Machine-learning estimates, not calculations

When 1T'-MoTe2(001) on body-centered tetragonal In(101) is calculated with ML-estimated r2SCAN+rVV10, the work of separation is 0.53 J/m².
We ran ML-estimated r2SCAN+rVV10 on L12 CuAu3(100) on β-Mo2N(101) and found that its work of separation is 4.01 J/m².